ML estimates

When cubic TaKF6 (Fm-3m, #225) is calculated with ML-r²SCAN and HSE06, the electronic contribution to the dielectric constant is 1.9. We ran ML-r²SCAN+U on ScNb2Cr3Sb6Rh4O32 (P1) (at 300 K) and found that its κ_lat without phonon-isotope scattering is 14 W m⁻¹ K⁻¹.